Crystal, Space group, Case, Theory, Remark, Result
BaZrO₃ (110)/orthorhombic BaTiO₃ (010) junction, -, -, ML-r2SCAN+rVV10 with HSE06 band edges, -, VBM of BaZrO₃ relative to BaTiO₃ -0.15 eV
rhombohedral In₄MgS₈, R3̄m, -, ML-DFT-r2SCAN, -, G-modulus 20.5 GPa
amorphous Si79Al12Ta9 oxide, -, -, ML-DFT-r2SCAN, a learned potential made the glass, energy of formation -2.93 eV atom⁻¹
UNi2B2, I4/mmm, -, ML-DFT-r2SCAN, -, bulk elastic modulus 184 GPa
Cs2ZnCuHg2F10, P4/mmm, -, ML-DFT-HSE06, -, predicted band gap 3.19 eV
cubic N₇H₃₂SbS₄Br₂₄, P4̄3m, -, ML-HSE06+D3, -, formation enthalpy -0.45 eV atom⁻¹
largely disordered Ta3Mn on amorphous ZrO2, -, -, ML-DFT-r2SCAN, a learned potential made the glass, ideal work of separation with unrelaxed surfaces 3.96 J/m^2
LaRh₂ (110) on SrS (100), -, -, ML-r2SCAN+rVV10 with HSE06 band edges, this method failed a lab check, Schottky barrier to the conduction band 0.73 eV
junction between Bi₀.₅La₀.₅AlO₃ and SrGeO₃ (substrate: BiAlO₃(001)), -, -, an ML model of a dielectric-dependent hybrid + spin-orbit coupling, this method failed a lab check, CBM of SrGeO₃ relative to La₀.₅Bi₀.₅AlO₃ -2.07 eV
"crystalline TiSc electrode on a-Al₂O₃, with 4.5 interfacial O atoms per nm²", -, -, ML-DFT-r2SCAN, a learned potential made the glass; this method failed a lab check, effective work function 3.26 eV
orthorhombic BVO₄, Pbcn, vanadium-on-B antisite defect, ML-DFT-HSE06, further charges may be stable, E(+1/0) - E_VBM 2.34 eV
Al(001) on VC(001) (rock salt structure), -, -, ML-r2SCAN+rVV10, this method failed a lab check, ideal work of separation 1.87 J/m^2
K2Tm2ZrGeO9, P-1, at 300 K, ML-DFT-r2SCAN, -, isotopically pure κph 2.93 W/m-K
a-BeO/ML WSe₂, -, -, ML-r2SCAN with hybrid band edges, a learned potential made the glass; this method failed a lab check, electron injection barrier 3.28 eV
(101̄)-oriented monoclinic MnZnSi₂O₆ surface, P2₁/c, -, ML-DFT-r2SCAN, -, ionization potential 5.68 eV
glassy 41.9Y₂O₃-29.1Al₂O₃-29.1HfO₂ (mol%), -, -, ML-r2SCAN+rVV10, a learned potential made the glass, formation energy E_f -3.64 eV atom⁻¹
orthorhombic Nb₂B₃, Cmcm, -, ML-DFT-r2SCAN, -, formation enthalpy -0.84 eV atom⁻¹
largely disordered HfPt on amorphous ZrO2, -, -, ML-DFT-r2SCAN, a learned potential made the glass, ideal work of separation with unrelaxed surfaces 4.46 J/m^2
junction between Pb₀.₅Ba₀.₅SnO₃ and Sr₀.₅Ba₀.₅ZrO₃ (substrate: SrTiO₃(001)), -, -, an ML model of a dielectric-dependent hybrid + spin-orbit coupling, this method failed a lab check, CBM of Ba₀.₅Sr₀.₅ZrO₃ relative to Ba₀.₅Pb₀.₅SnO₃ 1.81 eV
AlP/In0.3125Al0.6875As on InP(001), -, -, ML-HSE06 + spin-orbit coupling, this method failed a lab check, VBM of AlP relative to In₀.₃₁₂₅Al₀.₆₈₇₅As -0.31 eV
orthorhombic NiAgGe, Pnma, -, "ML-r2SCAN, quasi-harmonic to first order", -, r²SCAN orientation-averaged coefficient of linear thermal expansion at 300 K 17.2 ppm/°C
(0001)-oriented hexagonal GaLa₃ surface, P6₃/mmc, -, ML-DFT-r2SCAN, -, work function Φ 3.04 eV
trigonal Al₃Be₂, P3̄m1, -, ML-DFT-r2SCAN, -, plasma energy ħω_p 8.67 eV
BiOF (001)/PdSe₂ (001), -, -, ML-r2SCAN+rVV10, this method failed a lab check, ideal work of separation 0.36 J/m^2